ML estimates for known or invented materials.

ML-DFT (r2SCAN) run on TiIr3 contact on β-Ga2O3(001) finished: interface energy E_int = 1.3 J/m²
ML-DFT (r2SCAN) run on YSb contact on ZnO(10-10) finished: interface energy E_int = -1.9 J/m²
ML-DFT (r2SCAN) run on Sc5Si3 contact on AlGaN2(10-10) finished: interface energy E_int = -0.2 J/m²
ML-DFT (r2SCAN) run on ScNi on InP(110) finished: interface energy E_int = -1.1 J/m²
ML-DFT (r2SCAN) run on Sc5Si3 contact on O-terminated diamond(100) finished: interface energy E_int = -5.5 J/m²
ML-DFT (r2SCAN) run on IrGe contact on N-terminated diamond(111) finished: interface energy E_int = 4.8 J/m²
ML-DFT (r2SCAN) run on ScPd2Ga contact on GaN(10-10) finished: interface energy E_int = 0.4 J/m²
ML-DFT (r2SCAN) run on V3Ir on 4H-SiC(0001) finished: interface energy E_int = 2.1 J/m²
ML-DFT (r2SCAN) run on ScRe2 on 6H-SiC(0001) finished: interface energy E_int = 0.8 J/m²
ML-DFT (r2SCAN) run on Ti4P3 contact on ZnSe(001) finished: interface energy E_int = 0.5 J/m²
ML-DFT (r2SCAN) run on WIr3 on Si(001), with segregated La finished: interface energy E_int = -0.1 J/m²
ML-DFT (r2SCAN) run on V3Ir contact on InGaP2(110) finished: interface energy E_int = 1.0 J/m²
ML-DFT (r2SCAN) run on V3Pt contact on Si(110), with segregated S finished: interface energy E_int = 0.3 J/m²
ML-DFT (r2SCAN) run on NbNi3 contact on Ge(110) finished: interface energy E_int = 0.7 J/m²
ML-DFT (r2SCAN) run on Au2Bi contact on diamond(100) finished: interface energy E_int = 4.5 J/m²
ML-DFT (r2SCAN) run on Nb6C5 contact on Ga2AsSb(110) finished: interface energy E_int = 1.2 J/m²
ML-DFT (r2SCAN) run on Zr6FeAl2 contact on β-Ga2O3(100) finished: interface energy E_int = -3.3 J/m²
ML-DFT (r2SCAN) run on La3In contact on SiGe(100) finished: interface energy E_int = -1.4 J/m²
ML-DFT (r2SCAN) run on PdBi2 contact on GaN(0001) finished: interface energy E_int = 1.6 J/m²
ML-DFT (r2SCAN) run on TiCu2Al contact on O-terminated diamond(100) finished: interface energy E_int = -4.3 J/m²
ML-DFT (r2SCAN) run on VRh3 contact on β-Ga2O3(100) finished: interface energy E_int = 1.9 J/m²
ML-DFT (r2SCAN) run on Sc2Pt contact on CdTe(001) finished: interface energy E_int = -0.2 J/m²
ML-DFT (r2SCAN) run on Yb3Ge5 contact on GaN(10-10) finished: interface energy E_int = 1.2 J/m²
ML-DFT (r2SCAN) run on NbGa3 contact on Ge(110) finished: interface energy E_int = 1.1 J/m²
ML-DFT (r2SCAN) run on PtCoO2 contact on O-terminated diamond(110) finished: interface energy E_int = -0.5 J/m²
ML-DFT (r2SCAN) run on V3Si on GaN(000-1) finished: interface energy E_int = 1.0 J/m²
ML-DFT (r2SCAN) run on Nb6C5 contact on ZnO(10-10) finished: interface energy E_int = 0.3 J/m²
ML-DFT (r2SCAN) run on V3B2 contact on CdS(000-1) finished: interface energy E_int = 0.8 J/m²
ML-DFT (r2SCAN) run on Pd contact on 4H-SiC(000-1) finished: interface energy E_int = -0.7 J/m²
ML-DFT (r2SCAN) run on Re2P contact on Si(110), with segregated Be finished: interface energy E_int = 1.0 J/m²
ML-DFT (r2SCAN) run on Rh contact on H-terminated diamond(110) finished: interface energy E_int = 1.5 J/m²
ML-DFT (r2SCAN) run on TiPt8 contact on β-Ga2O3(001) finished: interface energy E_int = 1.3 J/m²